Rough figures, taken from calculations and perturbed at random

crystal, space group, system, theory, remark, ε(+1/0) above the valence band maximum [eV]
HfO2, Pca21, vacancy on the O sublattice and a single Hf vacancy side by side, approximate HSE06, the host may rearrange around v_Hf–v_O(+1); the host may rearrange around v_Hf–v_O(0), 1.59